Estimates for ideal, clean interfaces

crystal & functional & remark & work of separation [J m⁻²] \\
\hline
aluminum antimonide (100)/barium orthoplumbate (001) & surrogate r²SCAN+rVV10 & - & 1.75 \\
titanium disilicide (010) (Cmcm)/platinum manganese (001) & surrogate r²SCAN+rVV10 & - & 3.47 \\
tin(110)/Hf5Te4(110) & surrogate r²SCAN+rVV10 & - & 1.02 \\
nickel germanide (101)/molybdenum monoboride (001) & surrogate r²SCAN+rVV10 & - & 3.56 \\
Pd3Te2(010)/distrontium silicide (001) & surrogate r²SCAN+rVV10 & this method failed a lab check: work of separation & 1.69 \\
Cmcm ZrSi(001) on Pm-3m PrMg(111) & surrogate r²SCAN+rVV10 & - & 2.02 \\
ditellurium pentoxide (001)/magnesium silicide (111) & surrogate r²SCAN+rVV10 & - & 1.25 \\
potassium arsenide (10-10)/calcium metaniobate (100) & surrogate r²SCAN+rVV10 & - & 1.1 \\
Pt(111) on GaN(10−10) (wurtzite structure) & surrogate r²SCAN+rVV10 & this method failed its lab check & 2.36 \\
hexagonal carbon(0001)/LiRhO2(10-14) & surrogate r²SCAN+rVV10 & this method failed a lab check: work of separation & 0.64 \\
I-42d CuGaS2(110) on Immm CsS(101) & surrogate r²SCAN+rVV10 & - & 0.34 \\
Ni3Sn4(100)/V3B4(001) & surrogate r²SCAN+rVV10 & - & 3.98 \\